These calculated values have been blurred a little, so none is exact

approximate HSE06 gives Sn substituting for In directly beside a single F interstitial in crystalline InGaZnO4, with Ga and Zn ordered in rows (remark: Sn_In–F_i(+2) can rearrange into a lower defect; Sn_In–F_i(+1) is lower with its parts further apart; the host may rearrange around Sn_In–F_i(+1); Sn_In–F_i can rearrange into a lower defect) a ε(+2/+1) above the valence band maximum of -0.14 eV.
approximate HSE06 predicts that a vacancy of O next to a vacancy of Zr in HfZrO4 in Pc (an ordered alloy) (remark: v_O–v_Zr(-6) may not be converged) has a E(-4/-6) − E_VBM of 5.37 eV.
approximate HSE06 gives As on Si's site next to Zr on Si's site in α-quartz SiO2 (remark: the host may rearrange around As_Si–Zr_Si(-1)) a transition level above valence band (+1/-1) of 3.95 eV.
approximate HSE06 gives a complex of Cl in place of one O atom and a N atom occupying an O site in monoclinic ZrO2 (remark: at or just beyond a band edge in HSE06) a -1/-2 level relative to the VBM of 5.04 eV.
approximate HSE06 gives substitutional C on the N site and the Sc-on-Al substitution side by side in wurtzite AlN a ε(+3/0) − E_V of 0.81 eV.
approximate HSE06 gives the nearest-neighbour configuration of interstitial F and substitutional N on the O site in bixbyite In2O3 (remark: N_O–F_i can rearrange into a lower defect) a -1/-2 thermodynamic level (from VBM) of 2.3 eV.
approximate HSE06 gives a Zr atom occupying an Al site beside Y in place of one Al atom in α-Al2O3 in R-3c (remark: some electrons of Y_Al–Zr_Al(-2) may be the host's own; some electrons of Y_Al–Zr_Al(-3) may be the host's own) an energy of the -2/-3 transition above the valence band top of 7.94 eV.
approximate HSE06 gives the Si_N-O_i complex in β-Si3N4 (remark: Si_N–O_i can rearrange into a lower defect) a -1/-3 thermodynamic level (from VBM) of 4.49 eV.
approximate HSE06 predicts that substitutional S on the O sublattice next to an O_i interstitial in monoclinic HfO2 (remark: S_O–O_i(+4) has rearranged away from the named sites; S_O–O_i(+2) has rearranged away from the named sites) has a +4/+2 level relative to the VBM of 1.56 eV.
approximate HSE06 gives the F-on-C substitution directly beside the C-on-Si substitution in 4H-SiC a position of the +2/+1 level above the VBM of 1.68 eV.
approximate HSE06 predicts that Mg on Ge's site in quartz-type GeO2 has a -1/-2 thermodynamic level (from VBM) of 2.8 eV.
approximate HSE06 predicts that the Al_C substitutional defect in the first coordination shell of the S_C substitutional defect in cubic diamond (C) has a +1/0 charge-state transition energy above the VBM of 3.97 eV.